Output of a DFT surrogate for known or invented materials:

formula; theory; remark; predicted band gap (tail states included) [eV]
a-Sr0.67Si0.22Sc0.11O1.275; ML-r2SCAN; a learned potential made the glass; 3.6
amorphous Si49Al32Ir19 oxide; ML-HSE06; a learned potential made the glass; 4.6